Task: estimate the ML-r²SCAN+rVV10 with HSE06 band edges result for Sb(0001) on La2O3(0001) (A-type sesquioxide structure).
Answer: electron barrier 3.14 eV

Task: estimate the ML-r²SCAN+rVV10 with HSE06 band edges result for the interface between CuAu (101) and YPO4 (100).
Answer: electron barrier 3.91 eV

Q: What does ML-r²SCAN+rVV10 with HSE06 band edges give for the interface between La (001) and LaInO3 (001)?
A: The electron barrier is 0.65 eV.

Q: What does ML-r²SCAN+rVV10 with HSE06 band edges give for the interface between CuZn (110) and Hf-terminated SrHfO3 (010)?
A: The electron barrier is 2.62 eV.

Q: What does ML-r²SCAN+rVV10 with HSE06 band edges give for the interface between Ni (001) and YAlO3 (010)?
A: The electron barrier is 4.04 eV.

Task: estimate the ML-r²SCAN+rVV10 with HSE06 band edges result for the interface between Cd (0001) and CaCO3 (10−14).
Answer: electron barrier 3.35 eV

Q: What does ML-r²SCAN+rVV10 with HSE06 band edges give for the interface between Os (0001) and MgTiO3 (0001)?
A: The electron barrier is 2.14 eV.

Task: estimate the ML-r²SCAN+rVV10 with HSE06 band edges result for the interface between In (101) and BaSO4 (001).
Answer: electron barrier 3.70 eV

Task: estimate the ML-r²SCAN+rVV10 with HSE06 band edges result for Pt3Sn(111) on HfGeO4(001) (scheelite structure).
Answer: electron barrier 2.15 eV

Task: estimate the ML-r²SCAN+rVV10 with HSE06 band edges result for the interface between Pt3Sn (111) and YF3 (010).
Answer: electron barrier 4.38 eV

Q: What does ML-r²SCAN+rVV10 with HSE06 band edges give for the interface between Ni (001) and MgTiO3 (0001)?
A: The electron barrier is 1.66 eV.

Q: What does ML-r²SCAN+rVV10 with HSE06 band edges give for the interface between Pt (001) and WO3 (001)?
A: The electron barrier is 0.34 eV.

Task: estimate the ML-r²SCAN+rVV10 with HSE06 band edges result for the interface between Os (0001) and ZnWO4 (010).
Answer: electron barrier 0.61 eV

Task: estimate the ML-r²SCAN+rVV10 with HSE06 band edges result for Rh(001) on AlN(11−20) (wurtzite structure).
Answer: electron barrier 3.32 eV

Q: What does ML-r²SCAN+rVV10 with HSE06 band edges give for the interface between Ir (001) and BaSO4 (100)?
A: The electron barrier is 3.97 eV.

Task: estimate the ML-r²SCAN+rVV10 with HSE06 band edges result for Ni(111) on ScPO4(100) (zircon structure).
Answer: electron barrier 2.25 eV

Q: What does ML-r²SCAN+rVV10 with HSE06 band edges give for the interface between Ca (111) and CaSnO3 (001)?
A: The electron barrier is 0.07 eV.

Q: What does ML-r²SCAN+rVV10 with HSE06 band edges give for Ir(111) on SrHfO3(001) (orthorhombic perovskite structure)?
A: The electron barrier is 2.63 eV.

Q: What does ML-r²SCAN+rVV10 with HSE06 band edges give for the interface between Nb (110) and LiTaO3 (10−10)?
A: The electron barrier is 0.84 eV.

Task: estimate the ML-r²SCAN+rVV10 with HSE06 band edges result for the interface between Co (0001) and corundum-structured In2O3 (0001).
Answer: electron barrier -0.25 eV

Q: What does ML-r²SCAN+rVV10 with HSE06 band edges give for the interface between TiAl (101) and BaO (001)?
A: The electron barrier is 0.10 eV.

Task: estimate the ML-r²SCAN+rVV10 with HSE06 band edges result for Cu(001) on YTaO4(010) (M′-fergusonite structure).
Answer: electron barrier 1.03 eV

Q: What does ML-r²SCAN+rVV10 with HSE06 band edges give for the interface between Cr (110) and zinc blende-structured SiC (110)?
A: The electron barrier is 0.51 eV.

Q: What does ML-r²SCAN+rVV10 with HSE06 band edges give for Al3Sc(111) on Si2N2O(110) (sinoite structure)?
A: The electron barrier is 3.71 eV.